Estimates for ideal, clean interfaces

Fm-3m KCl(100) on Fm-3m Xe(110) by ML-r²SCAN+rVV10 -> work of separation per unit area 0.1 J/m²
antiperovskite Ti3AlC(111) on top of cementite-type Cr3C(010) by ML-r²SCAN+rVV10 -> work of separation per unit area 5.85 J/m²
I4/mmm Ba2HfS4(001) on P2/c ScTaO4(010) by ML-r²SCAN+rVV10 -> work of separation per unit area 1.22 J/m²
tetragonal MnIr(101) on top of hexagonal PbI2(0001) by ML-r²SCAN+rVV10 (remark: this method failed a lab check: work of separation) -> work of separation per unit area 0.56 J/m²